Machine-learning estimates for real and hypothetical materials (not calculations).

With ML-r2SCAN+rVV10, we obtain for amorphous Si64P27Ca9 oxide (remark: a learned potential made the glass) a mean coordination of the cations of 4.2.
Calculations on amorphous Mg64B28Zr8 oxynitride with 50% N with ML-r2SCAN+rVV10 (remark: a learned potential made the glass) yield a mean coordination of the cations of 4.2.
With ML-r2SCAN+rVV10, we obtain for melt-quenched amorphous Ga0.76Si0.16Al0.08O1.58 (remark: a learned potential made the glass) a mean coordination of the cations of 4.5.
With ML-r2SCAN+rVV10, we obtain for amorphous Al67B33 oxynitride with 11% N (remark: a learned potential made the glass) a mean coordination of the cations of 4.1.
With ML-r2SCAN+rVV10, we obtain for melt-quenched amorphous silicon aluminum oxynitride (Al/(Si+Al) = 0.21, N/(N+O) = 0.14) (remark: a learned potential made the glass) a mean coordination of the cations of 4.0.
With ML-r2SCAN+rVV10, we obtain for melt-quenched amorphous Hf0.54La0.21Ti0.13Ba0.12O1.775 (remark: a learned potential made the glass) a mean coordination of the cations of 6.5.
With ML-r2SCAN+rVV10, we obtain for melt-quenched amorphous Te0.54Bi0.2Nb0.14Ga0.12O1.91 (remark: a learned potential made the glass) a mean coordination of the cations of 4.6.
Calculations on melt-quenched amorphous Ta0.59Zr0.27Ge0.14O2.295 with ML-r2SCAN+rVV10 (remark: a learned potential made the glass) yield a mean coordination of the cations of 5.7.
Calculations on amorphous Ga41Mg37Si22 oxide with ML-r2SCAN+rVV10 (remark: a learned potential made the glass) yield a mean coordination of the cations of 4.5.
Calculations on amorphous Ge38Ag32Sn30 oxide with ML-r2SCAN+rVV10 (remark: a learned potential made the glass) yield a mean coordination of the cations of 5.1.
Calculations on amorphous Zr0.68La0.25Si0.07Ox with ML-r2SCAN+rVV10 (remark: a learned potential made the glass) yield a mean coordination of the cations of 6.5.
With ML-r2SCAN+rVV10, we obtain for melt-quenched amorphous Hf0.43La0.37Zr0.2O1.815 (remark: a learned potential made the glass) a mean coordination of the cations of 6.6.
Calculations on melt-quenched amorphous Sc0.52Hf0.48O1.74 with ML-r2SCAN+rVV10 (remark: a learned potential made the glass) yield a mean coordination of the cations of 6.2.
With ML-r2SCAN+rVV10, we obtain for melt-quenched amorphous silicon tellurium indium oxynitride (Te/(Si+Te+In) = 0.34, In/(Si+Te+In) = 0.2, N/(N+O) = 0.47) (remark: a learned potential made the glass) a mean coordination of the cations of 4.5.
With ML-r2SCAN+rVV10, we obtain for amorphous Nb55Ti45 oxide (remark: a learned potential made the glass) a mean coordination of the cations of 5.6.
Calculations on melt-quenched amorphous Y0.71Ta0.16La0.13O1.66 with ML-r2SCAN+rVV10 (remark: a learned potential made the glass) yield a mean coordination of the cations of 6.3.